compound	space group	method	hole mass [m_e]
MgHgTe$_{2}$	R3m, no. 160	ML-r2SCAN+rVV10	0.59